Surrogate-model predictions for known or invented materials (not first-principles results)

1. Ba3B2TeO9 (space group P6_3mc), at 300 K: ML-DFT (r2SCAN) c-axis lattice thermal conductivity 1.35 W/m-K
2. NiSe2O5 (nickel(II) diselenite) (space group C2/c), at 300 K: ML-r2SCAN+rVV10 c-axis lattice thermal conductivity 3.9 W/m-K
3. MnCr2Se4 (space group C2/m), at 300 K: ML-DFT (r2SCAN) c-axis lattice thermal conductivity 3.9 W/m-K
4. PtSc2ZrO6 (space group Cm), at 300 K: ML-r2SCAN+U c-axis lattice thermal conductivity 7.7 W/m-K
5. AlO(NO3) (space group P21/c), at 300 K: ML-DFT (r2SCAN) c-axis lattice thermal conductivity 3.7 W/m-K
6. BaSn2RuPbO9 (space group P-1), at 300 K: ML-DFT (r2SCAN) c-axis lattice thermal conductivity 2.27 W/m-K
7. Mo5S16 (space group P1), at 300 K: ML-r2SCAN+rVV10 c-axis lattice thermal conductivity 1.18 W/m-K
8. La4N2Te2O (space group Cc), at 300 K: ML-r2SCAN+rVV10 c-axis lattice thermal conductivity 2.04 W/m-K
9. MnInFe2O6 (space group P1), at 300 K: ML-r2SCAN+U c-axis lattice thermal conductivity 7.9 W/m-K
10. NaCe2TlSe4 (space group I4/mmm), at 300 K: ML-r2SCAN+rVV10 c-axis lattice thermal conductivity 1.27 W/m-K
11. Ac3GaS6 (space group Cmc2_1), at 300 K: ML-DFT (r2SCAN) c-axis lattice thermal conductivity 3.27 W/m-K
12. Tl5SbSe4Cl2 (space group Amm2), at 300 K: ML-r2SCAN+rVV10 c-axis lattice thermal conductivity 0.313 W/m-K